Surrogate-model predictions for possibly hypothetical materials (not simulated directly).

ML-r²SCAN run on CaLa4Al6O16 (calcium lanthanum aluminum oxide) (space group Pm) finished: electronic permittivity by r2SCAN = 4.13